formula, space group, system, functional, remark, result
BaBF5, P21, -, ML-DFT (r2SCAN), -, electronic dielectric constant 2.07
BaSrCa4, Ibam, -, ML-DFT (r2SCAN), -, estimated energy band gap 0.00 eV
ZrPtGe(100)/MgO(100) stack, -, -, ML-r²SCAN+rVV10 with HSE06 band edges, this method failed a lab check, n-SBH 2.01 eV
Ge0.85Ta0.15O2.075 glass, -, -, ML-r²SCAN+rVV10, a learned potential made the glass, modulus of elasticity 51.7 GPa
orthorhombic In2YbSe4, No. 66, -, ML-hybrid DFT (HSE06), -, estimated energy band gap 1.42 eV
"AlAs1−xSbx (x = 0.9375)/GaAs1−xSbx (x = 0.5625) heterostructure, coherently strained to (001)-oriented InP", -, -, ML-HSE06 + spin-orbit coupling, this method failed a lab check, conduction band offset E_c(second layer) − E_c(first layer) -0.34 eV
rhombohedral Si3Se4 (10-11), No. 148, -, "ML-BEEF-vdW, on RPBE's structures", -, H adsorption energy (BEEF-vdW) 0.32 eV
cubic HgMg3Te4, No. 215, -, ML-HSEsol, -, electronic dielectric constant 6.13
Al0.63Y0.18Ta0.1Si0.09O1.645 glass, -, -, an ML model of a learned potential, -, mass density 4.02 g cm⁻³
orthorhombic InFeLa4 (114), No. 71, -, ML-DFT (r2SCAN), -, γ_surf 0.78 J m-2
orthorhombic Cs3Sb2Cl9, No. 62, -, ML-DFT (r2SCAN), -, ion-clamped dielectric constant (r²SCAN) 3.37
Ba5Sb4, Cmce, N on Sb's site, ML-r²SCAN+rVV10 with HSE06 band edges, further charges may be stable, acceptor ionization energy (−1/0) 0.56 eV
cubic RhNbSb, No. 216, -, ML-hybrid DFT (HSE06), -, estimated energy band gap 0.00 eV
SiSe2(100)/Zr5Te4(110), -, -, ML-r²SCAN+rVV10, this method failed a lab check, work of separation per unit area 0.37 J m-2
"InxGa1−xN (x = 0.25)/AlxGa1−xN (x = 0.1875) heterostructure, coherently strained to (0001)-oriented GaN", -, -, ML-HSE06 + spin-orbit coupling, this method failed a lab check, valence band offset E_v(first layer) − E_v(second layer) 0.43 eV
trigonal SnBaTeO6 (2-1-12), No. 149, from the bulk band edges, ML-hybrid DFT (HSE06), -, VBM depth below vacuum 8.14 eV
orthorhombic Be4ZnTe5 (190), No. 36, -, ML-r²SCAN+rVV10, -, VBM depth below vacuum 5.56 eV
BaSi2O2N2, Pbcn, C on N's site, ML-r²SCAN with HSE06 band edges, further charges may be stable, (0/+1) donor level above the valence band 0.70 eV
triclinic ScAgCaS3, No. 2, -, ML-HSEsol, -, ε_s 20.0
2L-PtHSe4, -, -, ML-r²SCAN+rVV10, this method failed a lab check, separation energy per unit area 0.359 J m-2
In0.6875Ga0.3125As0.8125P0.1875/Si0.625Ge0.375 on Ge(110), -, -, ML-HSE06 + spin-orbit coupling, this method failed a lab check, valence band offset E_v(first layer) − E_v(second layer) 0.07 eV
In0.4375Al0.5625As0.375Sb0.625/Al0.5625Ga0.4375As0.4375Sb0.5625 on ZnTe(001), -, -, ML-HSE06 + spin-orbit coupling, this method failed a lab check, valence band offset E_v(first layer) − E_v(second layer) 0.04 eV
rhombohedral Cr6MgS8, No. 148, -, ML-DFT (r2SCAN), -, estimated energy band gap 0.00 eV
orthorhombic Ga3CrV12, No. 47, -, ML-DFT (r2SCAN), -, estimated energy band gap 0.00 eV
tetragonal CaLiP, No. 129, P-on-Ca antisite defect, ML-r²SCAN with HSE06 band edges, further charges may be stable, acceptor ionization energy (−1/0) 0.99 eV
orthorhombic PuNaRb2O5, No. 71, -, ML-DFT (r2SCAN), -, effective mass of a hole (m*_h) 4.5 m_0
Na2Mg2Al(PO4)3, C2, -, an ML model of an optimally tuned hybrid with spin-orbit coupling, -, estimated energy band gap 9.23 eV
monoclinic CuYSe2 (011), No. 14, -, ML-r²SCAN+rVV10, -, VBM depth below vacuum 5.09 eV
triclinic PbZn6SrI7Cl9 (100), No. 2, -, ML-DFT (r2SCAN), -, γ_surf 0.10 J m-2
amorphous 95.3SiO2-2.6Ta2O5-2.1Al2O3 (mol%), -, -, an ML model of a learned potential, -, mass density 2.43 g cm⁻³
monoclinic RuCa3O6, No. 14, "O diffusion via vacancies, path: the easiest", ML-r²SCAN on a learned potential's paths, -, migration barrier 0.80 eV
cubic Ag13Zn14, No. 221, -, ML-DFT (r2SCAN), -, shear modulus 27.4 GPa